trigonal CsIrTeO6 (P312, #149) by ML-r²SCAN => conduction-band effective mass parallel to the ab plane 10.0 m_0
tetragonal La2Cu2O2SeS (P4mm, #99) by ML-r²SCAN => conduction-band effective mass parallel to the ab plane 0.42 m_0
tetragonal Li2MgVF8 (I-4, #82) by ML-r²SCAN => conduction-band effective mass parallel to the ab plane 16.7 m_0
tetragonal TlAgBeBr4 (I-4, #82) by ML-r2SCAN+U+rVV10 => conduction-band effective mass parallel to the ab plane 1.10 m_0
tetragonal Te2H10SN6 (I41/a, #88) by ML-r2SCAN+rVV10 => conduction-band effective mass parallel to the ab plane 1.28 m_0
hexagonal In3Al3C2O5 (P63/mmc, #194) by ML-r²SCAN => conduction-band effective mass parallel to the ab plane 0.262 m_0
rhombohedral KGeI3 (R3m, #160) by ML-r2SCAN+rVV10 => conduction-band effective mass parallel to the ab plane 0.285 m_0
rhombohedral KMoO2 (R-3m, #166) by ML-r2SCAN+U => conduction-band effective mass parallel to the ab plane 1.50 m_0
rhombohedral Ra3CaPdO6 (R-3c, #167) by ML-r²SCAN => conduction-band effective mass parallel to the ab plane 5.7 m_0
rhombohedral GeS (R3m, #160) by ML-r2SCAN+rVV10 => conduction-band effective mass parallel to the ab plane 0.280 m_0
LiThMnF8 (I-4) by ML-r²SCAN => conduction-band effective mass parallel to the ab plane 18.4 m_0
KNaPuBr6 (P-31c) by ML-r2SCAN+rVV10 => conduction-band effective mass parallel to the ab plane 29 m_0